Estimates, from a fitted model

Columns: ML-estimated volume per atom [Å³]; ML-estimated formation energy [eV/atom]
HgHf7I3 [Pnma]: 24.7 -0.58
CuDyO2: 15.47 -2.64
Ba2Mg3H10: 12.87 -0.44
Cu0.1HfS0.3Se1.7: 23.8 -1.45
NiC2P2(OF)6: 13.30 -2.08
K2Ba3H6S3O16: 13.10 -2.04
C8H4ClZnV2O: 12.46 -0.21
CsB2.91Mn0.09O2NH2: 14.97 -1.41
Rb2ErTi2Si4C16: 13.72 -0.12
AlH5O2F4: 8.42 -2.15
Y3Ga4Au3 [I-43d]: 20.2 -0.78
K2HgC4O4 [Fd-3m]: 16.25 -1.00
Ru2NbSn: 15.69 -0.40
O9SrTe4: 15.98 -1.50
BaFCl0.16Br0.84: 24.8 -3.50
Dy3AsO3: 17.33 -3.23
RbClF6: 15.52 -1.25
Ga8C3N4: 12.15 -0.28
Cl3NO3Pr4: 19.22 -3.14
AlNi2BO5: 8.90 -2.26
Ca6H4Br5W2Se4: 22.0 -1.46
Ba3La2Ta4S16: 24.1 -1.73
CuH5C2O4F: 9.49 -0.93
KAs4S2: 26.6 -0.41
Dy3CdCuS7 [P63]: 21.2 -1.68
HMoF6: 14.00 -2.32
Cu4V7Ge8: 14.07 -0.23
LaCu2PO6: 12.01 -2.31
Ca4FeMoO8: 12.57 -2.79
AgH6Si5F3O2 [Fdd2]: 13.95 -1.11
C5Cl2Cu2H5NS: 12.82 -0.13
TbGePt2: 18.20 -1.04